Rough figures, taken from calculations and perturbed at random

1. AlN [P63mc], H interstitial [-1], wurtzite: approximate r2SCAN activation energy for migration (along [0 0 1]) 1.77 eV
2. θ-Al2O3, Cu_int in the +1 charge state: approximate r2SCAN diffusion barrier (along [0 1 0]) 0.62 eV
3. InGaZnO4 [P2/m], Fe in interstitial configuration with charge +3, ordered crystalline, unpaired electrons: 5: approximate HSE06 migration barrier (along [0 1 0]) 1.49 eV
4. zinc-blende ZnTe, interstitial Pd atoms in charge state 0: approximate r2SCAN migration barrier (in all three dimensions) 0.42 eV
5. GeO2, Hf on interstitial sites with charge +2, rutile: approximate HSE06 (remark: At the lowest form or the saddle a carrier is only weakly bound, and spreads over much of the supercell) kinetic barrier to long-range diffusion (within the (0 0 1) plane) 3.37 eV